Estimates for ideal, clean interfaces

Pm-3m LaMg(111) on P-3m1 MgI2(0001) by ML-estimated r²SCAN+rVV10 (remark: this method failed a lab check: work of separation) → work of separation 0.38 J/m²
cubic Yb(100) covered by L12 VIr3(111) by ML-estimated r²SCAN+rVV10 → work of separation 3.1 J/m²
Pnma HfSi(210) on Cmcm ZrSi(010) by ML-estimated r²SCAN+rVV10 → work of separation 2.88 J/m²
rhombohedral RbErO2(10-14) covered by orthorhombic Co2Si(100) by ML-estimated r²SCAN+rVV10 (remark: this method failed a lab check: work of separation) → work of separation 1.71 J/m²